Provenance: each value below was estimated by a machine-learned model emulating the named method, and none was calculated or measured. Some random noise has been added.

The ML-r2SCAN+rVV10 data give the relaxed separation energy per unit area for the Ag(001)/HfGeO4(001) (scheelite structure) junction incorporating F at a coverage of 0.85 ML (remark: this method failed a lab check: a work of adhesion's change between two substrates) as about 0.87 J/m2.
Our ML-HSE06 estimate of the total binding energy (energy released on assembling the neutral cluster from isolated neutral defects) for the vacancy-dopant cluster MgBiV in Ge (Fd-3m) is 3.5 eV.
The predicted defect-pair binding energy (all species neutral, positive for attraction) for the first-neighbour pair formed by Bi on the As sublattice and S on the As sublattice in GaAs, using ML-HSE06, is 0.2 eV.
The table lists the ML-r2SCAN interfacial dopant segregation energy for interstitial C at the plane of contact between NiB (relaxed from COD 9008947) and Si(001) (remark: an idealized interface) as -2.0 eV.
For the segregation energy (best interface site versus semiconductor bulk, negative values favour pile-up) of the Y2Au/SiGe(001) interface with an interstitial Hf atom (remark: an idealized interface), ML-r2SCAN yields -2.26 eV.
